Surrogate-model predictions

crystal  space group  case  method  result
rutile TiO2  -  Ag on Ti's site next to Ta on Ti's site  estimated HSE06  neutral complex dissociation energy 2.72 eV
4H-silicon carbide  P6_3mc  Mn interstitial adjacent to vanadium substituting for Si  estimated HSE06  binding energy (positive if they attract) (vanadium_Si(-1) + Mn_i(0) → vanadium_Si–Mn_i(-1)) 1.11 eV